Estimated by a model fitted to DFT

Formula, Case, Method, Remark, Result
m-hafnia, As-Be pair (AsHf–BeHf), ML-predicted HSE06 hybrid DFT, shallow levels aren't counted, transition level above valence band (+1/-1) 1.34 eV
4H-silicon carbide, Cl-Na pair (Cl_{Si}–Na_{i}), ML-estimated HSE06 hybrid DFT, shallow levels aren't counted, transition level above valence band (+1/0) 1.91 eV